README: all listed values are machine-learned estimates of what the stated method would give and should not be cited as calculations or measurements. Some random noise has been added.

For a system consisting of the Hf(0001)-on-Fe2P-structured Pd$_2$Si(11$\bar{2}$1) interface carrying N impurities at 8.5e14 cm⁻² (remark: not checked against measurements), the ML-DFT-r2SCAN relaxed separation work (lower of the values for leaving the impurity on the film or on the substrate) is 1.6 J/m².
For the binding energy Eb (neutral pair from neutral constituents, positive means attraction) for a native hafnium interstitial adjacent to the vanadium interstitial in ferroelectric orthorhombic HfO2, the ML-DFT-HSE06 value is 0.1 eV.
The table lists the ML-DFT-r2SCAN relaxed work of separation (impurity left on the energetically preferred surface) for the Re(0001)/ZrO$_2$($\bar{1}$11) (baddeleyite type) interface with C at a dose of 9.8e14 cm^-2 (remark: not checked against measurements) as 0.87 J/m².
Going by ML-DFT-HSE06, the E_bind for neutral defects (positive = bound) for a sulfur interstitial next to a zinc monovacancy in ZnTe should be 1.67 eV.
The pair binding energy for neutral defects (positive if bound) for a defect pair of an Ag interstitial defect and a Pd-for-Ge substitution in zinc-blende Si<sub>0.5</sub>Ge<sub>0.5</sub> (atomically ordered alloy), according to ML-DFT-HSE06, is about 1.7 eV.
With exchange and correlation described by ML-DFT-HSE06, the binding energy (positive if they attract) (between neutral defects) for the nickel–vacancy complex (NiLa–VLa) in rhombohedral perovskite lanthanum aluminate is about -0.3 eV.
The pair binding energy for neutral pair from neutral constituents (isolated defects minus complex) that ML-DFT-HSE06 assigns to Au on Ge's site next to Sc on Si's site in zinc-blende SiGe (F-43m, an ordered alloy) is 1.36 eV.
Note that the ML-DFT-HSE06 binding energy (positive if they attract) (between neutral defects) for interstitial H next to interstitial Ta in diamond-cubic Ge (Fd-3m) is 2.0 eV.
For the relaxed work of separation for a film of TiAl(101) on TaN-terminated ε-Fe2N-structured Ta$_2$N(11$\bar{2}$1) with O at an areal density of 10.8 nm^-2 at the interface (remark: this method has passed no lab check, and failed one on pairs that react), the ML-r2SCAN+rVV10 value is about 2.17 J/m².
For the pair binding energy (neutral pair from neutral constituents, isolated defects minus complex) for a pair made of Hf-site Ag and O-site N in HfO2 (Pca2_1), the ML-DFT-HSE06 value is about 1.4 eV.
According to ML-DFT-HSE06, the capture energy (drop in energy on adding one neutral interstitial to the neutral cluster) for the S4V cluster in diamond-cubic Ge (Fd$\bar{3}$m, cubic) after capturing an extra Ti atom between lattice sites equals 2.5 eV.
Method: ML-DFT-HSE06; property: binding energy (positive if they attract) (between neutral defects); structure: the S–Cr complex (S_i–Cr_Ga) in beta-gallium sesquioxide; value: about 0.9 eV.
